# Approximate values from a learned model

We ran ML-r²SCAN+rVV10 on Li2TlCa4InO8 in P2 and found that its electron effective mass is 0.48 m_e.

We ran ML-DFT (r2SCAN) on Na2MgGeO4 in I-4 and found that its electron effective mass is 0.44 m_e.

When Ba5Sr5B6Br2O18 in P2/c is calculated with ML-DFT (r2SCAN), the electron effective mass is 0.63 m_e.

We ran ML-r²SCAN+U on RaNiCo2F8 in P-1 and found that its electron effective mass is 8.0 m_e.

When cubic potassium aluminate is calculated with ML-r²SCAN+rVV10, the electron effective mass is 0.45 m_e.

When Ag2GaSbTe4 in Pmn21 is calculated with ML-DFT (r2SCAN), the electron effective mass is 0.32 m_e.

We ran ML-r²SCAN+U on Ra4FeRe2O12 in P21/c and found that its electron effective mass is 2.26 m_e.

We ran ML-r²SCAN+rVV10 on Fr2RuCl6 in C2/m and found that its electron effective mass is 19.3 m_e.